A fitted model's guesses for known or invented materials

With ML-hybrid DFT (HSE06), we obtain for Na2NbIO7 (Imma) an estimated band gap of 3.5 eV.
Calculations on CoO(100) on top of cubic CdS(100) with ML-r2SCAN+rVV10 with HSE06 band edges yield a valence offset (film less substrate) of 0.6 eV.
With ML-r2SCAN+rVV10, we obtain for CuZn(110) on TiO2(101) (rutile structure) (remark: this method failed a lab check) a work of separation of 0.9 J/m².
Calculations on CaMg6Ti (P-6m2) with ML-DFT (r2SCAN) yield a plasma frequency of 2.9 eV.